Rough figures, taken from calculations and perturbed at random.

The value we adopt for the approximate r²SCAN+rVV10 with HSE06 band edges n-type barrier height of an orthorhombic Mo$_{2}$C(010) contact on orthorhombic AlInN$_{2}$(010) [wurtzite (10-10)] (remark: this method failed a lab check: a barrier's change between two metals on one substrate) is about 0.37 eV.
Q: What is the approximate r²SCAN (Ansatz, on VASP's structure) ΔE$_{seg}$ (bulk reference) for a-Ti$_{0.50}$(Si,Ge)0.50/Si$_{0.5}$Ge$_{0.5}$ (contact sample 9, dopant: C on Ge, plane 5, site 3, NN: 3 Ge, 1 Si)? A: about 0.30 eV.
With approximate r²SCAN, the grain boundary segregation energy per defect for a (10$\bar{1}$1) ruthenium grain boundary with the atoms at its large-volume site and its small-volume site removed is -2.68 eV.
For AgTaO3/LaScO3 on PrScO3(001) (remark: this method failed a lab check: barrier for electrons), the barrier height for electrons going from AgTaO$_{3}$ to LaScO$_{3}$ expected from approximate dielectric-dependent hybrid + SOC is about 2.35 eV.
Result for the Pt(110)/1L-PdS$_{2}$ contact (remark: the sheet didn't stay whole; this method failed a lab check: a barrier's change between two contacts, against spectra), approximate r²SCAN+rVV10 with HSE06 band edges level, p-type barrier height: 1.95 eV.
Note that the approximate HSE E$_{seg}$ (relative to bulk Al$_{0.25}$Ga$_{0.75}$As) for a substitutional Mn impurity (Al or Ga site) at the Al$_{0.25}$Ga$_{0.75}$As/GaAs(001) interface (1.56 x 10^14 cm^-2) is about 0.09 eV.
Within approximate r²SCAN, the lowest obtained energy ΔE$_{min}$ at 3.23 Å defect spacing and charge 0, measured from the closest-pair configuration for the $\mathrm{Cl_{O}}$-$\mathrm{Na_{Zn}}$ associate in zincite (zinc(II) oxide) comes to about -0.1 eV.
The approximate HSE result for the (2-/3-) thermodynamic transition level above the valence band edge of the $\mathrm{Ge_{Al}}$-$\mathrm{V_{N}}$ associate in w-aluminum nitride (remark: a lower state of Ge_Al–v_N(-3) may be missing) is about 4.77 eV.
Going by approximate HSE, the (2-/3-) thermodynamic transition level above the valence band edge for the $\mathrm{Al_{Si}}$-$\mathrm{Mg_{Si}}$ associate in 4H-silicon carbide (P6$_{3}$mc, No. 186) should be about 1.1 eV.
The work of separation that approximate r²SCAN+rVV10 assigns to Amm2 BaTiO3(100) on Fm-3m CaSe(100) is 1.80 J/m^2.
